Surrogate-model predictions

According to ML-estimated r2SCAN+rVV10, BaO2(001) deposited on RbLaO2(10-14) has a work of separation of 0.92 J/m².

According to ML-estimated r2SCAN+rVV10, Ti4O5(101) deposited on TmAu(100) has a work of separation of 3.06 J/m².

According to ML-estimated r2SCAN+rVV10, P21/c Pd7Se2(001) on P-3m1 MgBr2(0001) (remark: this method failed a lab check: work of separation) has a work of separation of 0.32 J/m².

According to ML-estimated r2SCAN+rVV10, PdCoO2(0001) deposited on HfO2(011) (Pbca) (remark: this method failed a lab check: work of separation) has a work of separation of 2.3 J/m².